Learned estimates of DFT results

Calculations on La3GeN (space group Cmcm, #63) with ML-r2SCAN+rVV10 yield an estimated electronic band gap of 0.00 eV. With ML-r2SCAN+U, we obtain for BaMn2(AsO4)2 (space group R-3, #148) an incompressibility of 72 GPa. Calculations on La4O4S3 (space group Amm2, #38) with ML-r2SCAN meta-GGA yield an incompressibility of 87 GPa. With ML-r2SCAN and r2SCAN+rVV10, we obtain for ZnBe2S3 (space group Imm2) a static relative permittivity of 7.8. With ML-r2SCAN meta-GGA, we obtain for Hf3C (space group C2/m, #12) an estimated electronic band gap of 0.00 eV. Calculations on ScHf4N5 (space group R-3m) with ML-r2SCAN+rVV10 yield an incompressibility of 272 GPa. With ML-r2SCAN meta-GGA, we obtain for Gd3Sc3Ti2Sn3AuC4 (space group Pmmm, #47) an enthalpy of formation of -0.75 eV atom⁻¹. Calculations on the (0001) surface of CuInUS3 (space group P3m1, #156) with ML-r2SCAN meta-GGA yield a work function of 4.29 eV. With ML-r2SCAN meta-GGA, we obtain for Ca2Ir5BeB2 (space group P4/mbm, #127) an incompressibility of 201 GPa. With ML-r2SCAN with HSE06 band edges, we obtain for a magnesium substitutional on neodymium (Mg_Nd) in Pb2(NdO3)Br (space group P321, #150) (remark: further charges may be stable; 4f levels left out) a (0/-) defect level above the top of the valence band of 0.69 eV. Calculations on the (0 1 0) surface of Zr2CoSi (space group Pmc21, #26) with ML-BEEF-vdW, on RPBE's structures yield a H adsorption energy (BEEF-vdW) of -0.77 eV. With ML-r2SCAN with HSE06's shift, we obtain for amorphous strontium hafnium boron oxide (Sr0.46Hf0.39B0.15O1.465) (remark: a learned potential made the glass; this method failed a lab check) an estimated E_g (Tauc) of 5.43 eV. Calculations on Zr3GaY (space group Cmcm) with ML-r2SCAN meta-GGA yield a ρ(300 K) of 80 μΩ cm. With ML-r2SCAN with HSE06 band edges, we obtain for the interface between Ni4B3 and Si(111), with Al segregation (remark: this method failed a lab check) a Schottky barrier height for electrons of 0.56 eV. With ML-r2SCAN meta-GGA, we obtain for amorphous aluminum silicon boron oxide (Al0.57Si0.25B0.18O1.625) (remark: a learned potential made the glass) a static relative permittivity ε_r of 6.13. Calculations on a nitrogen substitutional on selenium (N_Se) in In6Se7 (space group P21/m, #11) with ML-HSE06 hybrid DFT (remark: further charges may be stable) yield a (+/0) defect level above the top of the valence band of 0.01 eV.